Output of a DFT surrogate for possibly hypothetical materials (not first-principles results):

| Crystal | Space group | Method | Remark | Result |
|---|---|---|---|---|
| Tb2S3 | Fddd | ML-hybrid DFT (HSE06) | 4f levels left out | estimated band gap 2.5 eV |
| Ir(111) on SrVO3(110) (cubic perovskite structure) | - | ML-r2SCAN+rVV10 | this method failed a lab check | W_sep 1.3 J/m^2 |